Estimates from a network trained on simulations for materials that may not exist (not calculations).

formula, symmetry, method, r2SCAN gap with the coupling [eV]
C13H11ClO4, No. 2, ML-r2SCAN with spin–orbit coupling, 2.7